However they are worded, all statements below give machine-learned estimates of the named method's results, not calculations or measurements. Some random noise has been added.

For the segregation energy per dopant atom of the Mn_i defect at the interface between amorphous Ta0.9Nb0.1O2.5 and Si(001) (remark: an idealized interface; a learned potential made the glass), surrogate r2SCAN yields 0.1 eV.
Evaluating the segregation energy (minimum dopant energy over interface sites minus its energy within the semiconductor) for an extra Mo atom between lattice sites located at the Si(001)/amorphous Al0.6Ti0.4O1.7 boundary (remark: an idealized interface; a learned potential made the glass) with surrogate r2SCAN gives 0.2 eV.
The surrogate r2SCAN functional places the interfacial segregation energy for the Sn/Si(110) interface with an extra Nb atom between lattice sites (remark: an idealized interface) at -1.7 eV.
The surrogate r2SCAN functional places the solute segregation energy (energy with the dopant at its preferred interface site less that with it in the semiconductor) for an extra O atom between lattice sites where Y2Au meets Si(110) (remark: an idealized interface) at -2.0 eV.
Surrogate r2SCAN segregation energy (final minus initial energy as the dopant leaves the semiconductor interior for the best interface site) for substitutional Te on the Si site sitting between the Os film and the Si(110) surface (remark: an idealized interface): about -1.6 eV.
For Mg at a site normally held by Si at the interface of SiGe(001) with an overlayer of Ti2In5 (relaxed from COD 7222709) (remark: an idealized interface), the segregation energy (negative when the best interface site is more stable than a site inside the semiconductor) expected from surrogate r2SCAN is -1.80 eV.
Q: What is the surrogate r2SCAN interface segregation energy (referenced to the dopant inside the semiconductor, negative if the best interface site attracts it) for Mg at a site normally held by Ge placed at the Mo-on-Ge(110) interface (remark: an idealized interface)? A: -2.40 eV.
In the surrogate r2SCAN description of P occupying one Ge site at the interface of Ti3Rh5 on Ge(001) (remark: an idealized interface), the segregation energy (final minus initial energy as the dopant leaves the semiconductor interior for the best interface site) is about -1.23 eV.
The surrogate r2SCAN data give the interfacial segregation energy for interstitial Cu at the boundary between Si(110) and a film of TiAl2 (remark: an idealized interface) as -1.7 eV.
Surrogate r2SCAN puts the dopant segregation energy (positive if the dopant prefers the semiconductor interior to every interface site) for one Ti atom in an interstitial position at the junction of Mo3Ga and Si(001) (remark: an idealized interface) at about -3.0 eV.
If surrogate r2SCAN is used for interstitial O where Ti3Pt5 (relaxed from COD 1522192) meets Si(110) (remark: an idealized interface), the resulting segregation energy (negative when the best interface site is more stable than a site inside the semiconductor) is -0.2 eV.
For one Na atom in an interstitial position at the Si(001) face beneath a layer of Zr5Ge3 (remark: an idealized interface), the dopant segregation energy (positive if the dopant prefers the semiconductor interior to every interface site) expected from surrogate r2SCAN is -2.8 eV.
As for C on the Si sublattice at the boundary between Si(111) and a film of Pd5B2 (relaxed from COD 1525620) (remark: an idealized interface), the segregation energy (dopant energy at the best interface site minus that inside the semiconductor) with surrogate r2SCAN comes out at about -0.8 eV.
Surrogate r2SCAN puts the segregation energy (best interface site versus semiconductor bulk, negative values favour pile-up) for YSb on Si(001) with Be on a host lattice site at the interface (remark: an idealized interface) at -1.4 eV.
